| Formula | Space group | Case | Functional | Remark | Result |
|---|---|---|---|---|---|
| Be(0001) deposited on orthorhombic perovskite-structured LaScO3(100) | - | - | ML-r2SCAN+rVV10 with HSE06 band edges | - | Schottky barrier height for electrons 2.04 eV |
| VNi3 contact to AlAs(001) | - | - | ML-r²SCAN | - | interfacial energy 1.02 J m-2 |
| AlSb(100)/BaSiN2(010) stack | - | - | ML-r2SCAN+rVV10 with HSE06 band edges | - | valence band offset (film relative to the substrate) 0.39 eV |
| amorphous Mg52Si33Sr15 oxide | - | - | ML-r²SCAN | a learned potential made the glass | predicted electronic gap counting tail states 4.10 eV |
| HoNiB4 | Cmmm | - | ML-r²SCAN | - | electrical resistivity at 300 K 24.7 μΩ-cm |
| Ca8CuCo2 | C2/m | (201) facet | ML-r2SCAN+rVV10 | - | E_surf 0.57 J m-2 |
| NaNbO3 | P2/c | - | ML-r²SCAN | - | static dielectric constant 14.1 |
| CsUBr6 | R-3 | - | ML-r2SCAN+rVV10 | - | electron effective mass 7.9 m0 |